Estimated by a model fitted to DFT

Calculations on Li on Ga's site next to Mo on Ga's site in beta-Ga2O3 (space group C2/m) with ML-estimated HSE06 hybrid DFT (remark: shallow levels aren't counted) yield a transition level above valence band (+1/0) of 1.95 eV.
With estimated HSE06 hybrid DFT, we obtain for Cu<sub>i</sub>-N<sub>Si</sub> in 3C-silicon carbide (remark: shallow levels aren't counted) a transition level below conduction band (+2/+1) of 1.14 eV.
With estimated HSE06 hybrid DFT, we obtain for substitutional Fe on the Zn site adjacent to substitutional K on the Zn site in sphalerite (ZnS) a binding energy (positive if they attract) (between neutral defects) of 1.24 eV.
Calculations on diffusion of carbon-site manganese via carbon vacancies in tantalum carbide (space group Fm-3m) (rock-salt) with ML-predicted r2SCAN meta-GGA yield a migration barrier of 4.04 eV.
With ML-estimated HSE06 hybrid DFT, we obtain for O<sub>i</sub>-Lu<sub>Hf</sub> in monoclinic hafnium oxide (remark: shallow levels aren't counted) a transition level above valence band (+2/+1) of 0.26 eV.
Calculations on Ge<sub>i</sub>-Bi<sub>Ge</sub> in zincblende SiGe (ordered alloy) with ML-HSE06 hybrid DFT yield a binding energy (positive if they attract) (Bi_Ge(+1) + Ge_i(0) + e⁻ → Bi_Ge–Ge_i(0)) of 0.18 eV.
Calculations on interstitial Co next to interstitial Cu in diamond cubic Si (space group Fd-3m) with ML-HSE06 hybrid DFT (remark: shallow levels aren't counted) yield a transition level above valence band (+1/0) of 0.74 eV.
With surrogate HSE06 hybrid DFT, we obtain for gold hopping between interstitial positions in silicon nitride (space group P6<sub>3</sub>/m) (β-phase, net charge 0) a migration barrier of 0.24 eV.
Calculations on Y<sub>Zr</sub>-P<sub>Zr</sub> in zirconium silicate (space group I4<sub>1</sub>/amd) with estimated HSE06 hybrid DFT (remark: shallow levels aren't counted) yield a transition level above valence band (-2/-4) of 5.97 eV.
With ML-predicted HSE06 hybrid DFT, we obtain for C on P's site next to Si on P's site in zinc-blende GaP (space group F-43m) a binding energy (positive if they attract) (between neutral defects) of 0.25 eV.
With ML-estimated HSE06 hybrid DFT, we obtain for Sc on Si's site next to Sn on Si's site in alpha-quartz SiO2 (space group P3221) (remark: shallow levels aren't counted) a transition level below conduction band (0/-1) of 6.07 eV.
With estimated HSE06 hybrid DFT, we obtain for F on O's site next to Nb on Mg's site in MgO (space group Fm-3m) (remark: shallow levels aren't counted) a transition level above valence band (+4/+3) of 2.01 eV.
With ML-predicted HSE06 hybrid DFT, we obtain for Nb<sub>Ga</sub>-As<sub>Ga</sub> in zincblende gallium arsenide (remark: shallow levels aren't counted) a transition level above valence band (+2/+1) of 0.56 eV.
Calculations on Zr<sub>Al</sub>-Sn<sub>Al</sub> in wurtzite aluminum nitride with ML-HSE06 hybrid DFT yield a binding energy (positive if they attract) (Fermi level at the valence band's top) of -0.55 eV.
Calculations on interstitial H next to interstitial K in CaF2 (space group Fm-3m) with ML-estimated HSE06 hybrid DFT yield a binding energy (positive if they attract) (Fermi level at the conduction band's bottom) of 0.32 eV.
With estimated HSE06 hybrid DFT, we obtain for F<sub>i</sub>-As<sub>In</sub> in IGZO (space group P2/m) (ordered alloy) a binding energy (positive if they attract) (As_In(+2) + F_i(-1) → As_In–F_i(+1)) of 0.94 eV.
With ML-estimated HSE06 hybrid DFT, we obtain for Cr<sub>i</sub>-Hf<sub>Zr</sub> in monoclinic zirconia (space group P2<sub>1</sub>/c) a binding energy (positive if they attract) (Hf_Zr(0) + Cr_i(+3) → Hf_Zr–Cr_i(+3)) of 0.05 eV.
Calculations on K<sub>i</sub>-C<sub>O</sub> in θ-alumina with ML-estimated HSE06 hybrid DFT yield a binding energy (positive if they attract) (C_O(-2) + K_i(+1) → C_O–K_i(-1)) of 1.89 eV.
Calculations on H<sub>i</sub>-Co<sub>i</sub> in diamond (carbon) with ML-estimated HSE06 hybrid DFT yield a binding energy (positive if they attract) (Fermi level at the conduction band's bottom) of 1.15 eV.
Calculations on Cr<sub>i</sub>-Be<sub>i</sub> in hexagonal boron nitride with ML-predicted HSE06 hybrid DFT yield a binding energy (positive if they attract) (between neutral defects) of 1.22 eV.
With ML-HSE06 hybrid DFT, we obtain for V<sub>O</sub>-P<sub>O</sub> in rutile tin dioxide (space group P4<sub>2</sub>/mnm) a binding energy (positive if they attract) (Fermi level at the conduction band's bottom) of 1.07 eV.
Calculations on iron hopping between interstitial positions in gallium nitride (space group P6<sub>3</sub>mc) (wurtzite, net charge 0) with surrogate r2SCAN meta-GGA yield a migration barrier of 0.88 eV.
With ML-HSE06 hybrid DFT, we obtain for N<sub>i</sub>-La<sub>Ce</sub> in cubic ceria (remark: shallow levels aren't counted) a transition level below conduction band (0/-1) of 1.19 eV.
With ML-HSE06 hybrid DFT, we obtain for Zr on Mo's site next to Zr on Mo's site in 2H-MoS2 (space group P63/mmc) (remark: shallow levels aren't counted) a transition level above valence band (-2/-3) of 0.46 eV.